Task: estimate the ML-r2SCAN result for tetragonal Ba2ZnAl7 intermetallic [P-4m2, tetragonal].
Answer: bulk modulus 54 GPa

Task: estimate the ML-r2SCAN result for Ba5SeS4 [I4/mmm].
Answer: bulk modulus 43.1 GPa

Q: What does ML-r2SCAN give for Ta4Pt5Sn5 [I-4]?
A: The bulk modulus is 156 GPa.

Task: estimate the ML-r2SCAN result for tetragonal manganese rhodium indium boride Mn2Rh5InB2 [P4/mbm, tetragonal].
Answer: bulk modulus 203 GPa

Task: estimate the ML-r2SCAN result for orthorhombic MgSn2 intermetallic [Fddd, orthorhombic].
Answer: bulk modulus 46.9 GPa

Task: estimate the ML-r2SCAN result for orthorhombic gadolinium zinc ruthenium boride GdZnRuB6 [Pmma, orthorhombic].
Answer: bulk modulus 213 GPa

Q: What does ML-r2SCAN give for Sr4SnZn2Ge3O14 [P21]?
A: The bulk modulus is 85 GPa.

Q: What does ML-r2SCAN give for tetragonal Y2ScRh4Al intermetallic [P4/nmm, tetragonal]?
A: The bulk modulus is 139 GPa.

Q: What does ML-r2SCAN give for orthorhombic strontium magnesium zinc fluoride Sr10Mg2Zn3F30 [Cmce, orthorhombic]?
A: The bulk modulus is 78 GPa.

Task: estimate the ML-r2SCAN result for PtPdAgTi [F-43m].
Answer: bulk modulus 178 GPa

Task: estimate the ML-r2SCAN result for tetragonal SrCa8Mg4 intermetallic [I4/mmm, tetragonal].
Answer: bulk modulus 20.9 GPa

Q: What does ML-r2SCAN give for orthorhombic plutonium manganese germanide PuMnGe [Pmn21, orthorhombic]?
A: The bulk modulus is 69 GPa.

Q: What does ML-r2SCAN give for orthorhombic Sc5Pt4 intermetallic [Pbcm, orthorhombic]?
A: The bulk modulus is 117 GPa.

Task: estimate the ML-r2SCAN result for rhombohedral Sn4C2SBr [R-3m, rhombohedral].
Answer: bulk modulus 49.0 GPa

Task: estimate the ML-r2SCAN+rVV10 result for monoclinic La12Pd5Fe intermetallic [C2/m, monoclinic].
Answer: bulk modulus 31.1 GPa

Task: estimate the ML-r2SCAN result for cubic osmium silicide Os2Si [Fm-3m, cubic].
Answer: bulk modulus 299 GPa